| compound | symmetry | system | functional | defect formation energy [eV] |
|---|---|---|---|---|
| Na2LiBe2HgP3 | P2_1/c | V_P^{0} center, P-rich chemical potentials | ML-r2SCAN | 2.46 |
| SrLi2Sn2Se4S2 | R3 | V_Li^{0} center, Li-rich chemical potentials | ML-r2SCAN | 3.36 |
| HoWB4 | Pbam | V_B^{0} center, B-rich chemical potentials | ML-r2SCAN | 3.14 |
| Ni3TeO6 | R3 | V_Ni^{0} center, Ni-rich chemical potentials | ML-r2SCAN+U | 4.52 |
| Ni2ZrO4 | Fd-3m | V_Zr^{0} center, Zr-rich chemical potentials | ML-r2SCAN | 13.54 |
| Ag2HgSnS4 | I-42m | V_Sn^{0} center, Sn-rich chemical potentials | ML-r2SCAN | 3.64 |
| RbGdSi(CN2)4 | I-4 | V_Rb^{0} center, Rb-rich chemical potentials | ML-r2SCAN+rVV10 | 4.61 |
| Mg2Co3O8 | C2/m | V_O^{0} center, O-rich chemical potentials | ML-r2SCAN | 1.90 |
| BaNi(CO3)F2 | Pbcm | neutral O vacancy, O-rich | ML-r2SCAN | 4.76 |
| ScNiP | Pnma | V_P^{0} center, P-rich chemical potentials | ML-r2SCAN+rVV10 | 4.47 |
| La3Pt2Ga2As4 | Immm | neutral Pt vacancy, Pt-rich | ML-r2SCAN | 1.52 |
| MgCu2S3 | Cmc2_1 | V_S^{0} center, S-rich chemical potentials | ML-r2SCAN | 1.35 |
| NdCrSe3 | P-1 | V_Nd^{0} center, Nd-rich chemical potentials | ML-r2SCAN | 6.35 |
| ordered Hf14.5Zr0.5O16N9 | Cm | V_N^{0} center, N-rich chemical potentials | ML-r2SCAN | 4.78 |
| Pd3S4 | Fd-3m | V_S^{0} center, S-rich chemical potentials | ML-r2SCAN | 1.72 |
| YCoSi2 | Immm | V_Y^{0} center, Y-rich chemical potentials | ML-r2SCAN | 4.34 |
| NaBiMo2O8 | C2/m | neutral O vacancy, O-rich | ML-r2SCAN | 4.22 |
| Ag2Sb2AsBr | C2/c | V_Ag^{0} center, Ag-rich chemical potentials | ML-r2SCAN+rVV10 | 0.46 |
| BaNaZn9Co9Pd4 | Cm | V_Zn^{0} center, Zn-rich chemical potentials | ML-r2SCAN | 1.16 |
| ordered In1.5Ga0.5S3 | I4_1/amd | V_S^{0} center, S-rich chemical potentials | ML-r2SCAN | 2.18 |
| ZrAgTe4Se | Pa-3 | V_Te^{0} center, Te-rich chemical potentials | ML-r2SCAN | 0.65 |
| ordered Zn0.75Cd0.25S | I-42m | V_Zn^{0} center, Zn-rich chemical potentials | ML-r2SCAN | 4.55 |
| SnZrO4 | P2_1/c | V_O^{0} center, O-rich chemical potentials | ML-r2SCAN | 4.69 |
| Ca8BeCd3As4Te6 | Pm | V_As^{0} center, As-rich chemical potentials | ML-r2SCAN+rVV10 | 2.77 |
| Fe3Al | P63/mmc | neutral Al vacancy, Al-rich | ML-r2SCAN | 3.09 |
| ZnAl2 | Fm-3m | V_Zn^{0} center, Zn-rich chemical potentials | ML-r2SCAN | 0.55 |
| YTi2O4 | I4_1/a | V_Y^{0} center, Y-rich chemical potentials | ML-r2SCAN | 3.89 |
| Hf3PtN | I4/mmm | neutral N vacancy, N-rich | ML-r2SCAN | 4.29 |
| ZrNiGe | Pnma | V_Ge^{0} center, Ge-rich chemical potentials | ML-r2SCAN | 3.83 |
| AgRh4CuIn2 | P4/mmm | V_Rh^{0} center, Rh-rich chemical potentials | ML-r2SCAN | 0.48 |
| Mn3P | P6_3/mmc | V_P^{0} center, P-rich chemical potentials | ML-r2SCAN | 2.72 |
| Nd4O4Se3 | Amm2 | V_O^{0} center, O-rich chemical potentials | ML-r2SCAN | 6.31 |